Estimated by a model fitted to DFT

4H-carborundum, (Kᵢ + Niᵢ) complex / estimated HSE06 (remark: shallow levels aren't counted) / E(2+/+) - E_VBM: 0.55 eV
monoclinic hafnium(IV) oxide (#14), (Re(Hf) + Te(O)) complex / surrogate HSE06 (remark: shallow levels aren't counted) / E(3+/2+) - E_VBM: 2.01 eV